Output of a DFT surrogate (not simulated directly).

| Formula | Space group | Case | Method | Result |
|---|---|---|---|---|
| orthorhombic TiFeAs2O8 (100) | Pmn2_1 | - | ML-r2SCAN+U | surface energy 0.56 J/m² |
| orthorhombic Ag2YGdSe4 (110) | Cmm2 | from the bulk band edges | ML-HSE06 hybrid DFT | ionization energy 5.48 eV |